Estimates for ideal, clean interfaces

surrogate r²SCAN+rVV10 gives RbF(100) on LaCuOS(102) an interface separation energy of 0.59 J/m².
surrogate r²SCAN+rVV10 gives Al3Sc(111) on NaTaO3(010) (orthorhombic perovskite structure) (remark: this method failed a lab check: a work of adhesion's change between two substrates) a work of interfacial separation per unit area of 0.84 J/m².
surrogate r²SCAN+rVV10 gives AlB₂(0001) on GaAs(111)A (remark: this method failed a lab check: work of separation) an interface separation energy of 1.56 J/m².
surrogate r²SCAN+rVV10 gives MoN(101̄1) on WC(112̄0) an interface separation energy of 4.64 J/m².
surrogate r²SCAN+rVV10 gives TaMoN(001) on PtS(100) (remark: this method failed a lab check: work of separation) an interface separation energy of 1.8 J/m².
surrogate r²SCAN+rVV10 predicts that TaP(101) on IrO₂(100) has an interface separation energy of 3.67 J/m².
surrogate r²SCAN+rVV10 gives LiGa(100) on Zr₃O(112̄3) an interface separation energy of 2.61 J/m².
surrogate r²SCAN+rVV10 gives Fm-3m NbN(100) on P4/nmm BiOCl(001) (remark: this method failed a lab check: work of separation) an interface separation energy of 0.61 J/m².
surrogate r²SCAN+rVV10 gives PdHg(101) on MgTa₂O₆(100) (remark: this method failed a lab check: work of separation) an interface separation energy of 0.62 J/m².
surrogate r²SCAN+rVV10 predicts that a film of Cr(110) on YSi(010) (remark: this method has passed no lab check, and failed one on pairs that react) has a work of interfacial separation per unit area of 2.5 J/m².
surrogate r²SCAN+rVV10 gives Ti₃Al(0001) on Sn(101) an interface separation energy of 2.76 J/m².
surrogate r²SCAN+rVV10 gives Ti₆O(0001) on Lu(0001) an interface separation energy of 3.37 J/m².
surrogate r²SCAN+rVV10 gives F-43m GaSb(100) on F-43m NbFeSb(110) an interface separation energy of 1.8 J/m².
surrogate r²SCAN+rVV10 gives HfRu(100) on LaRh(010) an interface separation energy of 2.93 J/m².
surrogate r²SCAN+rVV10 predicts that Ni(001) on LaScO3(100) (orthorhombic perovskite structure) (remark: this method failed a lab check: a work of adhesion's change between two substrates) has a work of interfacial separation per unit area of 1.79 J/m².
surrogate r²SCAN+rVV10 predicts that Ag(110) on CoF₂(101) (remark: this method failed a lab check: work of separation) has an interface separation energy of 0.75 J/m².
surrogate r²SCAN+rVV10 predicts that Nb(110) on LaInO₃(100) (remark: this method failed a lab check: work of separation) has an interface separation energy of 3.08 J/m².
surrogate r²SCAN+rVV10 predicts that K₂MgH₄(001) on TlBiS₂(011̄2) has an interface separation energy of 0.26 J/m².
surrogate r²SCAN+rVV10 predicts that Ni₃Ge(110) on Sr₂PdO₃(001) (remark: this method failed a lab check: work of separation) has an interface separation energy of 1.88 J/m².
surrogate r²SCAN+rVV10 predicts that YCu₅(0001) on Sb(0001) has an interface separation energy of 1.43 J/m².
surrogate r²SCAN+rVV10 gives P-43m Cu3NbSe4(110) on Amm2 BaTiO3(010) an interface separation energy of 0.84 J/m².
surrogate r²SCAN+rVV10 gives ThP(100) on cubic CdS(100) (remark: this method failed a lab check: work of separation) an interface separation energy of 1.38 J/m².
surrogate r²SCAN+rVV10 gives Fm-3m K2Te(111) on C2/c BiO2(100) an interface separation energy of 0.98 J/m².
surrogate r²SCAN+rVV10 gives Zr(0001) on La₂O₂Se(0001) (remark: this method failed a lab check: work of separation) an interface separation energy of 1.73 J/m².
surrogate r²SCAN+rVV10 predicts that YCu₅(112̄1) on Ta₂C(0001) has an interface separation energy of 4 J/m².
surrogate r²SCAN+rVV10 predicts that PtTe(0001) on Pd₂B(101) has an interface separation energy of 1.25 J/m².
surrogate r²SCAN+rVV10 gives LaSF(001) on PbS(110) an interface separation energy of 0.61 J/m².
surrogate r²SCAN+rVV10 predicts that YCuS₂(001) on TlInSe₂(100) has an interface separation energy of 0.26 J/m².
surrogate r²SCAN+rVV10 predicts that Li₃P(0001) on tetragonal HfO₂(101) has an interface separation energy of 0.8 J/m².
surrogate r²SCAN+rVV10 predicts that a film of Ag(111) on TaN-terminated ε-TaN-structured TaN(112̄1) (remark: this method has passed no lab check, and failed one on pairs that react) has a work of interfacial separation per unit area of 2.01 J/m².
surrogate r²SCAN+rVV10 gives I4/mcm Ir3Si(001) on I4/mmm Sr2ZnN2(001) (remark: this method failed a lab check: work of separation) an interface separation energy of 2.3 J/m².
surrogate r²SCAN+rVV10 predicts that ZrW₂(110) on TaSb₂(201̄) has an interface separation energy of 3.26 J/m².